| crystal | symmetry | theory | electron effective mass [mₑ] |
|---|---|---|---|
| LiVO(P2O7) | P21/c | ML-DFT-r2SCAN | 7.2 |
| BaSb2Te4 | C2/m | ML-r2SCAN+rVV10 | 0.28 |
| Sr2ZnSeO6 | P1 | ML-DFT-r2SCAN | 0.44 |
| ZnHF3 | P21/m | ML-DFT-r2SCAN | 0.53 |